Machine-learning estimates, not calculations

{"formula": "CdTe", "sg": "F-43m", "case": "Sr migration by the interstitial mechanism, zinc-blende, charge +2", "xc": "ML-r²SCAN", "migration barrier [eV]": 1.1}
{"formula": "gallium(III) antimonide", "case": "Zn_{Ga}-W_{Ga}", "xc": "ML-predicted HSE", "remark": "shallow levels aren't counted", "E(0/1-) - E_VBM [eV]": 0.72}
{"formula": "ordered ferroelectric Hf0.5Zr0.5O2", "case": "N interstitial migration, singly positive", "xc": "ML-r²SCAN", "migration barrier [eV]": 1.25}
{"formula": "aluminium nitride", "case": "Mo interstitial migration, net charge 0", "xc": "ML-estimated HSE", "migration barrier [eV]": 2.39}
{"formula": "2H-moly disulfide", "sg": "P6_3/mmc", "case": "Si_{S}-Al_{Mo}", "xc": "ML-HSE", "binding energy (positive = bound) for Al_{Mo}²⁻ + Si_{S}⁰ → (Al_{Mo}–Si_{S})²⁻ [eV]": 0.52}
{"formula": "alpha-quartz silicon(IV) oxide", "case": "H_{i}-Sr_{Si}", "xc": "estimated HSE", "binding energy (positive = bound) for Sr_{Si}²⁻ + H_{i}¹⁺ → (Sr_{Si}–H_{i})¹⁻ [eV]": 3.8}
{"formula": "zinc blende carborundum", "case": "Mn_{i}-C_{Si}", "xc": "estimated HSE", "binding energy (positive = bound) for C_{Si}⁰ + Mn_{i}²⁺ → (C_{Si}–Mn_{i})²⁺ [eV]": 1.89}
{"formula": "zinc monoxide", "case": "F_{i}-V_{O}", "xc": "ML-HSE", "remark": "shallow levels aren't counted", "E(1+/1-) - E_VBM [eV]": 2.29}
{"formula": "magnesium monoxide", "case": "Na_{i}-Fe_{i}", "xc": "ML-estimated HSE", "binding energy (positive = bound) for Fe_{i}⁰ + Na_{i}¹⁺ → (Fe_{i}–Na_{i})¹⁺ [eV]": 0.2}
{"formula": "beta-gallium sesquioxide", "sg": "C2/m", "case": "Li_{i}-V_{Ga}", "xc": "ML-HSE", "remark": "shallow levels aren't counted", "E(0/1-) - E_VBM [eV]": 1.33}
{"formula": "rutile SnO2", "sg": "P42/mnm", "case": "Ge on Sn's site next to interstitial Ni", "xc": "ML-predicted HSE", "binding energy (positive = bound) for E_F at the CBM [eV]": 0.4}
{"formula": "rutile titanium(IV) oxide", "case": "Mo interstitial migration, net charge +6", "xc": "estimated r²SCAN", "migration barrier [eV]": 1.31}
{"formula": "orthorhombic disilicon dinitride oxide", "case": "Ti interstitial migration, net charge 0", "xc": "surrogate r²SCAN", "migration barrier [eV]": 0.8}
{"formula": "monoclinic zirconium(IV) oxide", "sg": "P2_1/c", "case": "V_{Zr}-Ca_{Zr}", "xc": "ML-predicted HSE", "binding energy (positive = bound) for Ca_{Zr}²⁻ + V_{Zr}⁴⁻ → (Ca_{Zr}–V_{Zr})⁶⁻ [eV]": -1.05}
{"formula": "orthorhombic nickel monosilicide", "case": "Ga–vacancy pair moving on the Ni sublattice", "xc": "surrogate r²SCAN", "migration barrier [eV]": 2.38}
{"formula": "ferroelectric orthorhombic hafnium(IV) oxide", "case": "Ti_{Hf}-As_{O}", "xc": "surrogate HSE", "remark": "shallow levels aren't counted", "E(5+/3+) - E_VBM [eV]": 1.66}
{"formula": "diamond cubic Si", "sg": "Fd-3m", "case": "In on Si's site next to Ti on Si's site", "xc": "surrogate HSE", "remark": "shallow levels aren't counted", "E(1+/0) - E_VBM [eV]": 0.1}
{"formula": "β-Si3N4", "sg": "P63/m", "case": "Zn on Si's site next to Zr on Si's site", "xc": "surrogate HSE", "binding energy (positive = bound) for Zn_{Si}²⁻ + Zr_{Si}¹⁻ → (Zn_{Si}–Zr_{Si})³⁻ [eV]": -0.94}
{"formula": "tetragonal tin(II) oxide", "case": "In interstitial migration, triply positive", "xc": "estimated HSE", "migration barrier [eV]": 0.75}
{"formula": "c-boron nitride", "case": "F_{i}-Ba_{B}", "xc": "ML-estimated HSE", "binding energy (positive = bound) for Ba_{B}¹⁻ + F_{i}¹⁻ → (Ba_{B}–F_{i})²⁻ [eV]": 0.44}
{"formula": "aluminium arsenide", "case": "Se–vacancy pair moving on the As sublattice, doubly negative", "xc": "estimated r²SCAN", "migration barrier [eV]": 2.97}
{"formula": "gallium monoarsenide", "case": "Na_{i}-Sn_{Ga}", "xc": "ML-predicted HSE", "remark": "shallow levels aren't counted", "E(2+/0) - E_VBM [eV]": 1.21}
{"formula": "α-Al2O3", "sg": "R-3c", "case": "Cd on Al's site next to Hf on Al's site", "xc": "surrogate HSE", "binding energy (positive = bound) for Cd_{Al}¹⁻ + Hf_{Al}¹⁺ → (Cd_{Al}–Hf_{Al})⁰ [eV]": 0.7}
{"formula": "rutile germanium(IV) oxide", "case": "C interstitial migration, doubly negative", "xc": "estimated HSE", "migration barrier [eV]": 1.79}